Approximate values from a learned model for known or invented materials (not simulated directly):

Q: What does ML-r2SCAN+U give for As2 Cr1 O7 Rb1 (101) (P2₁)?
A: The estimated surface electronic gap is 1.81 eV.